Surrogate-model predictions for materials that may not exist.

When the (001) face of orthorhombic HfTiC2 (space group Pmmn, no. 59) is calculated with ML-DFT (r2SCAN), the surface energy is 1.74 J m⁻².
We ran ML-DFT (r2SCAN) on the (11-1) surface of YAg(CO3)2 (space group C2/c) and found that its surface energy is 0.49 J m⁻².
When the (14-50) face of rhombohedral molybdenum trioxide (space group R-3, no. 148) is calculated with ML-DFT (r2SCAN), the surface energy is 0.34 J m⁻².
When the (001) surface of Rh2HfSn (space group I4/mmm) is calculated with ML-DFT (r2SCAN), the surface energy is 1.87 J m⁻².
We ran ML-DFT (r2SCAN) on the (101) face of triclinic Li8Mg2TiFeSi5 (space group P-1, no. 2) and found that its surface energy is 0.77 J m⁻².
We ran ML-DFT-PBEsol on the (101) face of tetragonal Eu5Pb3 (space group I4/mcm, no. 140) and found that its surface energy is 0.71 J m⁻².
We ran ML-DFT (r2SCAN) on the (111) face of monoclinic MnNpSe2 (space group P2_1/c, no. 14) and found that its surface energy is 0.52 J m⁻².
When the (0001) face of trigonal Nb10Ga6C (space group P-31m, no. 162) is calculated with ML-DFT (r2SCAN), the surface energy is 2.23 J m⁻².